{"formula": "Cu2AlSi2", "sg": "P4/nmm", "xc": "ML-r²SCAN", "product of resistivity and electron mean free path along the least favourable axis [×10⁻¹⁶ Ω m²]": 21.2}